Compound; Symmetry; System; Functional; Remark; Result
VAsP; C2/m; -; ML-PBEsol + SOC; -; phonon-limited resistivity at 300 K 51 μΩ cm
In0.5625Al0.1875Ga0.25As–In0.5Al0.5As heterointerface on GaAs(001); -; -; ML-HSE06 + SOC; this method failed a lab check; electron barrier from the first layer into the second 0.4 eV
Sn2Ga; P-62c; V_Sn×, Sn-rich regime; ML-DFT (r2SCAN); -; defect formation energy 0.6 eV
Na5MnCl8; Cmmm; -; ML-r2SCAN+U+rVV10; -; hole mass 7 m_e
C8H16Ga2N8Pt; P-1; -; ML-r2SCAN+rVV10; -; energy of formation -0.1 eV/atom
LiSrC3O3N3; Pmmn; -; ML-DFT (r2SCAN); -; predicted band gap 4.9 eV
ordered AgSe0.5S0.5; P1; -; ML-r2SCAN+rVV10; -; predicted band gap 0.0 eV
a-ZrO2-Ta2O5 (molar ratio 98:2); -; -; ML-r2SCAN+rVV10; a learned potential made the glass; formation energy -3.6 eV/atom
CoP2HW2O13; I-4m2; -; ML-r2SCAN+U; without LO-TO splitting; top optical phonon 2364 cm-1
(100)-oriented A15 trichromium silicide surface; -; -; an ML model of the study of adsorption in HSE06+D4 (starting from r2SCAN's structures); -; adsorption energy of S by HSE06+D4 -2.9 eV
Te3As4; P-43m; temperature: 300; ML-r2SCAN+rVV10; -; mean lattice thermal conductivity with one isotope of each element at 300 K by the Boltzmann equation in r2SCAN 1.6 W/(m K)
a-Sm0.9Nb0.1O1.6/GaN stack; -; -; ML-r2SCAN with hybrid band edges; "a learned potential made the glass; this method failed a lab check; 4f levels left out"; electron barrier 1.3 eV
Ti2MnCoIr2Ga2; P-4m2; -; ML-DFT (r2SCAN); -; energy of formation -0.7 eV/atom
CaCdSnO4; P2221; -; ML-DFT (r2SCAN); -; static permittivity 12
Ga2SiSe; I-42d; Se_Ga; ML-hybrid DFT (HSE06); further charges may be stable; transition level above valence band (0/-1) 0.6 eV
ordered Zn0.25Cd0.75S; I-42m; temperature: 300; ML-r2SCAN+rVV10; -; mean lattice thermal conductivity with one isotope of each element at 300 K by the Boltzmann equation in r2SCAN 9 W/(m K)